According to ML-r2SCAN, the (110) surface of CaCd in Pm-3m has a work function Φ of 3.17 eV.
At the ML-r2SCAN with HSE06's shift level, amorphous Si64Pb36 oxide (remark: a learned potential made the glass; this method failed a lab check) shows an estimated band gap energy by the Tauc method of 4.31 eV.
According to ML-r2SCAN, KNaLi2CeO4 in P2_1, No. 4 has an estimated VBM–CBM gap of 2.60 eV.
According to ML-r2SCAN+D3, amorphous Sb15Ge21As20Te31Se13 (remark: a learned potential made the glass) has an estimated E_gap (excl. tail states) of 1.09 eV.